# ML estimates for real and hypothetical materials (not calculations)

ML-r2SCAN+rVV10 gives Pd(111) deposited on Al₂O₃(112̄0) (corundum structure) (remark: this method failed a lab check) an interfacial cleavage energy of 1.30 J/m2.

ML-r2SCAN+rVV10 predicts that Sb(0001) on Sr-ended SrHfO3(010) (orthorhombic perovskite structure) (remark: this method failed a lab check) has an interfacial cleavage energy of 0.36 J/m2.

ML-r2SCAN+rVV10 predicts that Na(110) on CaO(001) (rock salt structure) (remark: this method failed a lab check) has an interfacial cleavage energy of 0.33 J/m2.

ML-r2SCAN+rVV10 gives Fe(110) deposited on Si-terminated W₅Si₃(110) (W5Si3 type) (remark: this method failed a lab check) an interfacial cleavage energy of 3.99 J/m2.

ML-r2SCAN+rVV10 predicts that V(110) deposited on SrF₂(111) (fluorite type) (remark: this method failed a lab check) has an interfacial cleavage energy of 0.66 J/m2.

ML-r2SCAN+rVV10 gives Re(0001) on Nb2O5(100) (B-type pentoxide structure) (remark: this method failed a lab check) an interfacial cleavage energy of 1.54 J/m2.

ML-r2SCAN+rVV10 predicts that Ag(001) deposited on Ga₂O₃(010) (β-gallia structure) (remark: this method failed a lab check) has an interfacial cleavage energy of 1.28 J/m2.

ML-r2SCAN+rVV10 gives Ni(111) deposited on CaF₂(111) (fluorite type) (remark: this method failed a lab check) an interfacial cleavage energy of 0.52 J/m2.

ML-r2SCAN+rVV10 gives Nb(110) deposited on TaN(110) (rock salt structure) (remark: this method failed a lab check) an interfacial cleavage energy of 4.41 J/m2.

ML-r2SCAN+rVV10 predicts that Nb(110) deposited on Ta-terminated TaB₂(0001) (aluminium diboride type) (remark: this method failed a lab check) has an interfacial cleavage energy of 5.20 J/m2.

ML-r2SCAN+rVV10 gives CuAu(101) on GaN(10−10) (wurtzite structure) (remark: this method failed a lab check) an interfacial cleavage energy of 1.73 J/m2.

ML-r2SCAN+rVV10 predicts that Rh(111) deposited on Mo₂C(110) (ζ-Fe2N type) (remark: this method failed a lab check) has an interfacial cleavage energy of 4.69 J/m2.

ML-r2SCAN+rVV10 gives Al(001) deposited on Sn-terminated SrSnO₃(010) (orthorhombic perovskite type) (remark: this method failed a lab check) an interfacial cleavage energy of 2.38 J/m2.

ML-r2SCAN+rVV10 predicts that CoAl(110) deposited on GeO₂(100) (rutile structure) (remark: this method failed a lab check) has an interfacial cleavage energy of 1.65 J/m2.

ML-r2SCAN+rVV10 predicts that K(110) deposited on TiO₂(101) (rutile structure) (remark: this method failed a lab check) has an interfacial cleavage energy of 1.00 J/m2.

ML-r2SCAN+rVV10 predicts that Ag(001) deposited on LiF(110) (rock salt type) (remark: this method failed a lab check) has an interfacial cleavage energy of 0.48 J/m2.